Machine-learning estimates for real and hypothetical materials (not calculations).

## orthorhombic Ag5SbS4(110)/rhombohedral Sb2TeSe2(0001) heterojunction
ML-r²SCAN+rVV10 with HSE06 band edges results
hole barrier from Ag5SbS4 into Sb2TeSe2: -0.64 eV

## AlSc2F9 [P-3m1], absolute temperature 300 K
ML-DFT-r2SCAN results
isotopically pure κ_ph: 5.0 W/mK

## a-SiO2/a-HfO2 interface with Sc–Lu oxide interlayer (cation ratio 75:25)
ML-DFT-r2SCAN results
remark: a learned potential made the glass; this method failed a lab check; the HfO2 is largely crystalline
threshold voltage shift ΔV_th: -0.145 V

## GaF3 [Pm-3m], (110) facet, from the bulk band edges
ML-DFT-HSE06 results
VBM depth below vacuum: 12.06 eV

## MgZn3N2I2 [Pbca]
ML-r²SCAN+rVV10 results
electron effective mass: 0.237 mₑ

## EuSr4Ba3As4I4 [P-1], absolute temperature 300 K
ML-DFT-r2SCAN results
isotopically pure κ_ph: 1.21 W/mK

## Os4Be7O19 [C2/m], (100) facet
ML-DFT-r2SCAN results
WF: 6.49 eV

## non-crystalline MgO-doped SiO2 (23 mol% MgO)
ML-DFT-HSE06 results
remark: a learned potential made the glass
estimated electronic gap counting tail states: 5.62 eV

## Sc3SeS2 [P-3m1], (01-12) facet
ML-DFT-r2SCAN results
surface energy: 0.53 J/m²

## Ni2Co4Sc2LaB6 [I4/mmm], (110) facet
ML-DFT-r2SCAN results
surface energy: 2.13 J/m²

## Ni8Ta3GeSe4S4 [P-1], (011) facet
ML-r²SCAN+rVV10 results
WF: 5.02 eV

## HgAg2GeTeS3 [Cm], B interstitial defect
an ML model of the study of a defect (r²SCAN+rVV10, against HSE06's band edges) results
remark: further charges may be stable
energy of formation of the defect with the Fermi energy at the gap centre, in the growth limit that favours it: 2.03 eV

## a-W46Ta44Ir10
ML-DFT-r2SCAN results
remark: a learned potential made the glass; the modulus is about 15% above a fully relaxed glass's
Young's modulus of elasticity: 191 GPa

## RbPuS2 [R-3m]
ML-r²SCAN+rVV10 results
estimated energy gap: 0.48 eV

## CuRu2NiSc4 [R-3m]
ML-DFT-r2SCAN results
plasma frequency: 4.60 eV

## SiC2N4 [Pn-3m], La interstitial defect
an ML model of the study of a defect (r²SCAN, against HSE06's band edges) results
remark: further charges may be stable
energy of formation of the defect with the Fermi energy at the gap centre, in the growth limit that favours it: 4.71 eV

## Ag3Cs3P2 [R-3m], (01-15) facet
ML-r²SCAN+rVV10 results
VBM depth below vacuum: 2.65 eV

## amorphous Ge19Si24Se36Te21
ML-r²SCAN+D3 results
remark: a learned potential made the glass
ΔE_f: -0.14 eV/atom

## Be2SrAs2 [Pnma], absolute temperature 300 K
ML-DFT-r2SCAN results
isotopically pure κ_ph: 6.8 W/mK

## cubic HfC(100) on a rutile IrO2(100) substrate
ML-r²SCAN+rVV10 results
remark: this method failed a lab check
W_sep: 2.46 J/m²

## VYSi [P4/nmm]
ML-DFT-PBEsol results
estimated energy gap: 0.00 eV

## Pd2Na4O [I4/mmm], (001) facet
ML-DFT-r2SCAN results
WF: 2.40 eV

## junction between β-Al0.5In0.25Ga1.25O3 and β-AlGaO3 (substrate: β-Al0.25Ga1.75O3(010))
an ML model of a dielectric-dependent hybrid with spin–orbit coupling results
remark: this method failed a lab check
electron barrier from β-Al0.5In0.25Ga1.25O3 into β-AlGaO3: 0.89 eV

## AlIrCoPd [C2/c]
ML-DFT-r2SCAN results
estimated energy gap: 0.00 eV